| formula | symmetry | case | method | remark | result |
|---|---|---|---|---|---|
| Cs2PbTeSe(110) surface | P2_1/m, no. 11 | from the bulk band edges | ML-hybrid DFT (HSE06) | - | ionization potential 3.68 eV |
| a-Ge–Si–B–O (12.9 at.% Ge, 12.6 at.% Si, 9.4 at.% B and 65.1 at.% O) | - | - | ML-DFT (r2SCAN) | a learned potential made the glass | static dielectric constant 4.38 |
| fcc Au(111) contact on cubic GaAs(111)B | - | - | ML-r2SCAN+rVV10 with HSE06 band edges | this method failed a lab check | electron barrier 0.96 eV |
| K4Rh7In6 | Im-3m | (211) surface | ML-DFT (r2SCAN) | - | surface energy 0.65 J/m² |
| LiTlHgZnS4 | I-4 | - | ML-DFT (r2SCAN) | - | shear modulus 19.3 GPa |
| bilayer Na2Hf(OH)6 | - | - | ML-r2SCAN+rVV10 | this method failed a lab check | work of separation 0.456 J/m² |
| VCu2Al | Fm-3m, no. 225 | - | ML-r2SCAN, quasi-harmonic to first order | - | mean linear thermal expansion at 300 K by r2SCAN 12.5 10⁻⁶/K |
| GaN/Mg0.375Cd0.25Zn0.375O, coherently strained to (0001)-oriented GaN | - | - | ML-HSE06+SOC | this method failed a lab check | electron barrier from the first layer into the second -0.49 eV |
| amorphous As33Ge6Se35Te26 | - | - | an ML model of a learned potential | - | density 4.67 g/cm³ |
| Ir6Zn5As | Cmmm, no. 65 | - | ML-DFT (r2SCAN) | - | shear modulus 91 GPa |
| a-Nb–Sc–Si–O (24.3 at.% Nb, 3.9 at.% Sc, 1.8 at.% Si and 70.1 at.% O) | - | - | ML-r2SCAN+rVV10 | a learned potential made the glass | Young's modulus 71 GPa |
| P63/mmc InSe(0001) on F-43m CdS(110) | - | - | ML-r2SCAN+rVV10 with HSE06 band edges | - | valence offset (film less substrate) 0.79 eV |
| a-GaGeSi (atomic ratio Ga:Ge:Si = 13:11:76) | - | - | ML-r2SCAN+D3 | a learned potential made the glass | formation energy -0.47 eV/atom |
| Mg2Ag3Ru3(001) surface | Pmmm, no. 47 | - | ML-RPBE | - | adsorption energy of H by RPBE 0.05 eV |
| film of GaNb on a-HfO2 | - | - | ML-DFT (r2SCAN) | a learned potential made the glass | unrelaxed work of separation 1.17 J/m² |
| MnCr2CdF12 | P21212 | - | ML-r2SCAN+U | - | shear modulus 25.6 GPa |